ML-r²SCAN shifted to the HSE06 gap gives NaCdSbS3 in Cmcm a maximum theoretical PV efficiency for a 0.5-micrometer-thick absorber (direct absorption only) of 11 %. ML-r²SCAN+rVV10 shifted to the HSE06 gap gives C9H9Br2CuN2 in C2/m a maximum theoretical PV efficiency for a 0.5-micrometer-thick absorber (direct absorption only) of 18 %. ML-r²SCAN shifted to the HSE06 gap predicts that tetragonal BaBr$_{2}$F$_{8}$ (barium tetrafluorobromate) in I$\bar{4}$ has a maximum theoretical PV efficiency for a 0.5-micrometer-thick absorber (direct absorption only) of 0 %. ML-r²SCAN+rVV10 shifted to the HSE06 gap gives monoclinic Rb$_{2}$Sc$_{2}$Se$_{6}$Sn in C2/m a maximum theoretical PV efficiency for a 0.5-micrometer-thick absorber (direct absorption only) of 19 %. ML-r²SCAN shifted to the HSE06 gap gives KLi2PS4 in I-42m a maximum theoretical PV efficiency for a 0.5-micrometer-thick absorber (direct absorption only) of 0 %. ML-r²SCAN+rVV10 shifted to the HSE06 gap gives orthorhombic AlCuNa$_{2}$P$_{2}$ in Ibam a maximum theoretical PV efficiency for a 0.5-micrometer-thick absorber (direct absorption only) of 13 %. ML-r²SCAN shifted to the HSE06 gap gives tetragonal Cu$_{2}$LaO$_{2}$S$_{2}$Y in P4mm a maximum theoretical PV efficiency for a 0.5-micrometer-thick absorber (direct absorption only) of 8 %. ML-r²SCAN shifted to the HSE06 gap + SOC gives Ba2Bi4S7O in P-4 a maximum theoretical PV efficiency for a 0.5-micrometer-thick absorber (direct absorption only) of 29 %. ML-r²SCAN shifted to the HSE06 gap gives rhombohedral Fr$_{2}$O$_{12}$S$_{3}$Ti in R$\bar{3}$m a maximum theoretical PV efficiency for a 0.5-micrometer-thick absorber (direct absorption only) of 0 %. ML-r²SCAN shifted to the HSE06 gap + SOC predicts that CsTaH2Cl8 in P-1 has a maximum theoretical PV efficiency for a 0.5-micrometer-thick absorber (direct absorption only) of 0 %. ML-r²SCAN+rVV10 shifted to the HSE06 gap predicts that triclinic C$_{26}$H$_{24}$CoN$_{10}$Ga$_{4}$V$_{4}$ in P$\bar{1}$ has a maximum theoretical PV efficiency for a 0.5-micrometer-thick absorber (direct absorption only) of 4 %. ML-r²SCAN shifted to the HSE06 gap gives K2PbF6 in P-43m a maximum theoretical PV efficiency for a 0.5-micrometer-thick absorber (direct absorption only) of 0 %.